At the ML-r2SCAN level, rhombohedral Ba2RaCa9C12O36 (R32) shows a mass density of 3.43 g/cc. According to ML-r2SCAN, orthorhombic ordered Ca2.5Ba0.5As2 (Cmcm) has a mass density of 3.51 g/cc.